Values estimated by a neural network (not calculations):

Compound	Theory	Shortest interfacial contact distance [angstrom]
rhombohedral Al2O3 (0001)/tetragonal CuInS2 (101) junction, coincidence cell 2	ML-r2SCAN+rVV10	2.15